Neural-network predictions for possibly hypothetical materials (not first-principles results)

ML-r²SCAN+rVV10 run on bilayer NbTe2Br2 (remark: this method failed a lab check) finished: W_sep = 0.239 J/m2
ML-r²SCAN+rVV10 with HSE06 band edges run on R32 Ni3Se2 (10-11)/R-3m BaTiF6 (10-10) Schottky contact (remark: this method failed a lab check) finished: n-type Schottky barrier height = 0.74 eV
ML-r²SCAN+U+rVV10 run on KTl2PuBr6 [P21/c] finished: m_h = 17.9 m_e
ML-HSE run on (101) Ba2Ge surface [Pnma, no. 62], from the bulk band edges finished: ionization potential (IP) = 2.33 eV
ML-r²SCAN+rVV10 run on amorphous Y-Hf-Zr-O-N (cation ratio Y:Hf:Zr = 71:24:5, N/(N+O) = 0.44) (remark: a learned potential made the glass) finished: E_form = -2.84 eV/atom
an ML model of the study of adsorption in HSE06 (starting from r²SCAN's structures) run on (116) Mo2Ga4Nb2Ba4O21 surface [I4/mmm, no. 139] finished: HSE06 ΔE_ads(F) = 0.58 eV
ML-r²SCAN run on Pt3CrLa2As4 [P-4m2, no. 115] finished: predicted band-gap energy = 0.00 eV
an ML model of the study of a defect (r²SCAN, against HSE06's band edges) run on AlTm3O6 [Cmc21, no. 36], arsenic at an interstitial site (remark: further charges may be stable) finished: defect formation energy E_f (E_F at midgap, most favorable chemical potentials) = 5.82 eV
ML-HSE run on amorphous Si-Sr-Y-O-N (cation ratio Si:Sr:Y = 57:24:19, N/(N+O) = 0.35) (remark: a learned potential made the glass) finished: predicted energy gap including band tails = 4.21 eV
ML-r²SCAN+rVV10 run on amorphous S54Al30Ba9Mg7 oxynitride with 37% N (remark: a learned potential made the glass) finished: density (d) = 3.42 g/cc
ML-r²SCAN run on amorphous Ca–Nb–Zr (74 at.% Ca, 17 at.% Nb and 9 at.% Zr) (remark: a learned potential made the glass; the modulus is about 15% above a fully relaxed glass's) finished: tensile modulus = 20.9 GPa
ML-r²SCAN+rVV10 run on lithium niobate-structured LiTaO3 (11−20)–W (110) interface (remark: this method failed a lab check) finished: ideal work of separation = 2.21 J/m2
ML-r²SCAN run on CaSiTeO6 [P-31c, no. 163] finished: ΔH_f = -2.33 eV/atom
ML-GGA-PBEsol run on AlSiO2N [Cc], (201) surface finished: ionization potential (IP) = 6.40 eV
ML-r²SCAN+rVV10 with HSE06 band edges run on C2/m TiO (001)/P63mc CdS (11-20) Schottky contact (remark: this method failed a lab check) finished: n-type Schottky barrier height = -0.16 eV
ML-r²SCAN run on largely disordered LaMg/amorphous Al2O3 gate stack (remark: a learned potential made the glass) finished: unrelaxed W_sep = 3.20 J/m2
ML-r²SCAN run on Hf2CeO6 [P6122, no. 178] finished: ΔH_f = -3.70 eV/atom
ML-r²SCAN run on Sc6CO2S3 [C2/m, no. 12] finished: bulk modulus B = 131 GPa
ML-r²SCAN with hybrid band edges run on amorphous Pr0.9Zr0.1O1.55 in contact with ML MoSe2 (remark: a learned potential made the glass; this method failed a lab check; 4f levels left out) finished: CBO (Pr0.9Zr0.1O1.55 relative to MoSe2) = 3.18 eV
ML-r²SCAN run on ScNi5As [P4/mmm] finished: bulk modulus B = 164 GPa
ML-r²SCAN run on HfCaN2 [Pna21, no. 33] finished: elastic shear modulus = 41.4 GPa
ML-G0W0 with spin-orbit coupling run on H8Se3SO16 [Cmc21, no. 36] finished: predicted band-gap energy = 7.26 eV
ML-r²SCAN+rVV10 with HSE06 band edges run on rock salt-structured KCl (110)–Cd (0001) interface finished: n-type Schottky barrier height = 2.63 eV
ML-r²SCAN run on MgTi2Zn2Cu6Ir5 [P1] finished: predicted band-gap energy = 0.00 eV